A fitted model's guesses for real and hypothetical materials:

At the ML-r2SCAN level, Sc₃Au₂Ag₄ in C2/m shows an estimated band gap of 0.00 eV.
At the ML-r2SCAN+rVV10 level, amorphous Si88N12 at 2.540 g/cm³ (remark: a learned potential made the glass) shows an E_form of 0.05 eV per atom.